Estimates for ideal, clean interfaces

ML-r2SCAN+rVV10 gives Fm-3m KH(100) on I4_1/a BaWO4(001) a work of separation (WoS) of 0.4 J m-2. ML-r2SCAN+rVV10 gives Pm-3m YbIn(100) on Fd-3m ZrW2(110) a work of separation (WoS) of 3.6 J m-2. ML-r2SCAN+rVV10 gives a film of TiAl(101) on Zr-terminated ZrB2(0001) (aluminium diboride type) (remark: this method has passed no lab check, and failed one on pairs that react) an interfacial cleavage energy of 3.8 J m-2. ML-r2SCAN+rVV10 gives P-3m1 Ba3MgNb2O9(11-20) on P21/c Ca3WO6(10-1) a work of separation (WoS) of 1.7 J m-2. ML-r2SCAN+rVV10 predicts that Pm-3m SrMg(100) on P-3m1 BaMg2Sb2(0001) (remark: this method failed a lab check: work of separation) has a work of separation (WoS) of 1.1 J m-2. ML-r2SCAN+rVV10 predicts that Pn-3m SiC2N4(100) on Fm-3m PbSe(100) has a work of separation (WoS) of 0.5 J m-2. ML-r2SCAN+rVV10 predicts that Pm-3m Fe4N(100) on Pm-3m NdCd(110) has a work of separation (WoS) of 3 J m-2. ML-r2SCAN+rVV10 predicts that Fm-3m Pd(110) on Fddd InOF(011) (remark: this method failed a lab check: work of separation) has a work of separation (WoS) of 1.3 J m-2. ML-r2SCAN+rVV10 predicts that Pm-3m TbMg(100) on I41/amd Sn(101) has a work of separation (WoS) of 2.5 J m-2. ML-r2SCAN+rVV10 predicts that P6/mmm CoSn(0001) on F-43m InSb(110) (remark: this method failed a lab check: work of separation) has a work of separation (WoS) of 2.1 J m-2. ML-r2SCAN+rVV10 predicts that Pm-3m HfIr3(100) on Fm-3m Rb2S(110) (remark: this method failed a lab check: work of separation) has a work of separation (WoS) of 1.5 J m-2. ML-r2SCAN+rVV10 predicts that Fm-3m Cs2GeF6(111) on Fm-3m ThO2(111) has a work of separation (WoS) of 0.2 J m-2. ML-r2SCAN+rVV10 gives Fm-3m Li3Sb(100) on P63/mmc BaAgP(10-10) a work of separation (WoS) of 0.8 J m-2. ML-r2SCAN+rVV10 predicts that a film of Pt3Sn(111) on Y-terminated YB2(0001) (aluminium diboride type) (remark: this method has passed no lab check, and failed one on pairs that react) has an interfacial cleavage energy of 3.8 J m-2. ML-r2SCAN+rVV10 gives Pm-3m ZrRh3(110) on P6_3mc MoN(11-20) a work of separation (WoS) of 4.1 J m-2. ML-r2SCAN+rVV10 gives Fm-3m CaO(100) on P-421m BaS3(001) a work of separation (WoS) of 0.3 J m-2. ML-r2SCAN+rVV10 gives Pm-3m Ni3Si(111) on Fm-3m Ni(111) a work of separation (WoS) of 4.9 J m-2. ML-r2SCAN+rVV10 gives Fm-3m VH2(110) on C2/m HgCdO2(100) (remark: this method failed a lab check: work of separation) a work of separation (WoS) of 1.9 J m-2. ML-r2SCAN+rVV10 predicts that P4/nmm TaMoN(001) on I-4 ZnGa2Te4(100) (remark: this method failed a lab check: work of separation) has a work of separation (WoS) of 0.7 J m-2. ML-r2SCAN+rVV10 gives Sb(0001) on NbO(110) (niobium monoxide structure) (remark: this method has passed no lab check, and failed one on pairs that react) an interfacial cleavage energy of 1.8 J m-2. ML-r2SCAN+rVV10 gives Hf(0001) on ZnWO4(010) (wolframite structure) (remark: this method failed a lab check: a work of adhesion's change between two substrates) an interfacial cleavage energy of 2.8 J m-2. ML-r2SCAN+rVV10 predicts that P-3m1 PdTe2(0001) on Fm-3m ZrO2(111) (remark: this method failed a lab check: work of separation) has a work of separation (WoS) of 0.3 J m-2. ML-r2SCAN+rVV10 gives Pnma YF3(010) on Fm-3m KCl(100) a work of separation (WoS) of 0.3 J m-2. ML-r2SCAN+rVV10 gives P63/mmc Zr3Al3C5(0001) on Pm-3m BaMoO3(111) a work of separation (WoS) of 2.8 J m-2.